Al2 Ba1 La1 Pd1 (space group P4/mmm, #123); ML-DFT-r2SCAN; average volume per atom 28.3 Å3/atom
La3 Ni4 Pd4 (space group I4/mmm, #139); ML-DFT-r2SCAN; magnitude of the spin polarization at the Fermi level 10.1 %
Ag7 Ba2 Mg2 Pd1 (space group C2/m, #12); ML-DFT-r2SCAN; density of states at the Fermi energy including spin-orbit interaction 0.382 per eV per atom
Li2Cr2TiS6 (space group C2/m); ML-r2SCAN+rVV10; E(VB) − E(VB−1) in the spin channel of the valence-band maximum 0.034 eV
KAgMoO4 (space group P3m1); ML-DFT-HSE06; estimated lowest direct bandgap 4.71 eV
Co1 P1 Ru2 (space group Cmcm, #63); ML-DFT-r2SCAN; unscreened Drude plasma frequency ħω_p 3.71 eV
Cs7Sr2H11 (space group C2/m); ML-r2SCAN+rVV10; net magnetic moment μ 0.000 μB/atom
Pm-3m TaIr3(111) on I4/mcm CuAl2(101); ML-r2SCAN+rVV10; work function difference (TaIr3 minus CuAl2) 0.75 eV
Cd11 Hg6 S12 Se6 Sn1 (space group P1, #1); ML-DFT-HSE06; estimated lowest direct bandgap 0.93 eV
Ir1 Si4 Zn1 (space group Cmmm, #65); ML-DFT-r2SCAN; density of states at the Fermi energy including spin-orbit interaction 0.236 per eV per atom
Co1 Pt2 Zr1 (space group Pmmn, #59); ML-DFT-r2SCAN; unscreened Drude plasma frequency ħω_p 3.50 eV
Gd1 O5 Pu1 (space group C2/c, #15); ML-r2SCAN shifted to the HSE06 gap; static index of refraction (electronic only) 2.25